compound & symmetry & theory & electron band mass [m_0] \\
\hline
AgP$_{3}$Se$_{15}$Sr$_{3}$Zr$_{3}$ & Pmn2$_{1}$, orthorhombic & ML-DFT (r2SCAN) & 1.79 \\
MoSe$_{3}$Te & Pma2, orthorhombic & ML-r2SCAN+rVV10 & 0.78 \\
Ag$_{6}$Au$_{2}$Ga$_{4}$Sb$_{2}$Se$_{12}$Si & C2, monoclinic & ML-r2SCAN+rVV10 & 0.221 \\
BBe$_{2}$ClO$_{3}$ & R$\bar{3}$c, rhombohedral & ML-DFT (r2SCAN) & 0.58 \\
H$_{2}$Ra$_{2}$Se$_{3}$ & C2/m, monoclinic & ML-DFT (r2SCAN) & 0.43 \\
CaO$_{4}$Pu & C2/m, monoclinic & ML-DFT (r2SCAN) & 3.3 \\
FeMnO$_{7}$Se & P2$_{1}$/m, monoclinic & ML-r2SCAN+U+rVV10 & 3.2 \\
Ag$_{7}$CoF$_{23}$Ti$_{3}$ & P1, triclinic & ML-r2SCAN+U & 24.7 \\
RbSe$_{4}$Tl$_{2}$V & I$\bar{4}$2m, tetragonal & ML-HSE06 with spin-orbit coupling where it matters, over all directions & 1.85 \\
(NO)(B2F7) & P1 & ML-r2SCAN+rVV10 & 22.0 \\
Na$_{2}$Se$_{3}$Zr & C2/m, monoclinic & ML-DFT (r2SCAN) & 0.92 \\
CaLaO$_{6}$TiW & Pc, monoclinic & ML-r2SCAN+U & 2.65 \\